Q: What does ML-r2SCAN give for AlV12Zn7Ga (10-14) (space group R-3m, #166)?
A: The work function φ is 3.98 eV.

Task: estimate the ML-HSE06 + SOC result for Ge/In0.375Al0.625As0.25P0.75 on Si0.78125Ge0.21875(001) (remark: this method failed a lab check).
Answer: barrier height for holes going from Ge to In0.375Al0.625As0.25P0.75 1.23 eV

Q: What does ML-r2SCAN+rVV10 give for V(110) on Pt2Si(101) (ThH2 structure) (remark: this method failed a lab check)?
A: The W_sep is 4.20 J m⁻².

Task: estimate the ML-r2SCAN result for K4TlY3O8 (space group P2_12_12, #18).
Answer: bulk modulus B0 84 GPa

Q: What does ML-r2SCAN+D4 give for the (01-18) surface of P8Se3 (space group R-3m)?
A: The work function φ is 4.84 eV.

Q: What does ML-r2SCAN give for YCoCuSi2 (space group I-4m2, #119)?
A: The modulus of elasticity in shear is 88 GPa.

Q: What does ML-HSE06 + SOC give for the AlAs0.125P0.75Sb0.125–Si0.40625Ge0.59375 heterointerface, (110) orientation, at the in-plane lattice constant of GaAs (remark: this method failed a lab check)?
A: The barrier height for electrons going from AlAs0.125P0.75Sb0.125 to Si0.40625Ge0.59375 is 0.12 eV.

Task: estimate the ML-r2SCAN+rVV10 result for two-layer SrCl2 (bulk space group 164) (remark: this method failed a lab check).
Answer: work of separation W_sep 0.266 J m⁻²